ML-hybrid DFT (HSE06) gives Hf₆Sc₁₃RbS₃₂ (space group P1̄) a predicted band gap E_g of 2.47 eV.